Calculated results with some random noise added

{"formula": "4H-SiC", "case": "P_Si–B_Si pair", "xc": "approximate HSE06", "binding energy of the complex for E_F at the VBM (positive if bound) [eV]": 0.54}
{"formula": "Si", "case": "Te_Si–As_Si pair", "xc": "approximate HSE06", "binding energy of the complex for (As_Si–Te_Si)[+1] formed from As_Si[+1] + Te_Si[0] (positive if bound) [eV]": 0.49}
{"formula": "InP", "case": "Sn_In–Si_In pair", "xc": "approximate HSE06", "binding energy of the complex for neutral defects (positive if bound) [eV]": -0.8}
{"formula": "monoclinic ZrO2", "case": "H_i–Sc_Zr pair", "xc": "approximate HSE06", "binding energy of the complex for (Sc_Zr–H_i)[+1] formed from Sc_Zr[0] + H_i[+1] (positive if bound) [eV]": 0.08}
{"formula": "monoclinic HfO2", "sg": "P21/c, no. 14", "case": "F_i–Nb_Hf pair", "xc": "approximate HSE06", "remark": "Nb_Hf–F_i can rearrange into a lower defect; F_i can rearrange into a lower defect", "binding energy of the complex for (Nb_Hf–F_i)[0] formed from Nb_Hf[+1] + F_i[−1] (positive if bound) [eV]": 0.51}
{"formula": "θ-Al2O3", "sg": "C2/m", "case": "Mg on Al's site next to a vacancy of O", "xc": "approximate HSE06", "binding energy of the complex for neutral defects (positive if bound) [eV]": 3.51}
{"formula": "HfZrO4", "sg": "Pc, no. 7", "case": "H_i–V_O pair, ordered arrangement of the alloy atoms", "xc": "approximate HSE06", "binding energy of the complex for (V_O–H_i)[+3] formed from V_O[+2] + H_i[+1] (positive if bound) [eV]": 0.04}
{"formula": "HfSiO4", "sg": "I41/amd", "case": "Si on Hf's site next to Ti on Hf's site", "xc": "approximate HSE06", "binding energy of the complex for (Si_Hf–Ti_Hf)[−1] formed from Si_Hf[0] + Ti_Hf[−1] (positive if bound) [eV]": 0.52}
{"formula": "bixbyite In2O3", "sg": "Ia-3, no. 206", "case": "V_O–C_O pair", "xc": "approximate HSE06", "remark": "C_O–v_O(+6) may not be converged; the host may rearrange around C_O(+4)", "binding energy of the complex for (C_O–V_O)[+6] formed from C_O[+4] + V_O[+2] (positive if bound) [eV]": -1.99}
{"formula": "zircon-type ZrSiO4", "case": "H_i–Y_Zr pair", "xc": "approximate HSE06", "binding energy of the complex for neutral defects (positive if bound) [eV]": 6.13}
{"formula": "GaAs", "case": "Zn_Ga–Se_As pair", "xc": "approximate HSE06", "binding energy of the complex for (Se_As–Zn_Ga)[0] formed from Se_As[+1] + Zn_Ga[−1] (positive if bound) [eV]": 0.94}
{"formula": "GaN", "case": "V_N–Sn_Ga pair", "xc": "approximate HSE06", "binding energy of the complex for neutral defects (positive if bound) [eV]": 0.85}